melt-quenched amorphous 19.8Al2O3·37.1SrO·25.1SiO2·18MgO by ML-DFT-r2SCAN (remark: a learned potential made the glass) → low-frequency dielectric constant 9
amorphous La64Si26Ta10 oxide by ML-DFT-r2SCAN (remark: a learned potential made the glass) → low-frequency dielectric constant 19